cubic AlAs (space group F-43m), C_{As} center by ML-hybrid DFT (HSE06) (remark: further charges may be stable) -> acceptor ionization energy (0/1-) 0.07 eV
monoclinic GaGe3C3N (space group Pm), temp. 300 K by ML-DFT (r2SCAN) -> lattice contribution to thermal conductivity in the isotopically pure limit 181 W/mK
tetragonal Ba4Sr2Ge10Ru (space group P4/m) by ML-DFT (r2SCAN) -> bulk modulus 42.7 GPa
AcCr2N2 (space group Immm) by ML-DFT (r2SCAN) -> estimated band gap 0.00 eV
tetragonal BiRhSeS (space group I-42m) by ML-r²SCAN, from the Fermi surface -> average plasma frequency 1.58 eV
ZnSnO3 (space group C2/c) by ML-DFT (r2SCAN) -> direction-averaged phonon thermal conductivity of the isotopically pure crystal at 300 K from the Boltzmann transport equation with r2SCAN 5.7 W/mK
Pnnm CuSe2(010) on Fm-3m SrS(100) by ML-r²SCAN+rVV10 with HSE06 band edges (remark: this method failed a lab check) -> Schottky barrier Φn 2.82 eV
(001)-oriented monoclinic P2S5 surface (space group P21/c), from the bulk band edges by ML-r²SCAN+rVV10 -> ionization potential 6.52 eV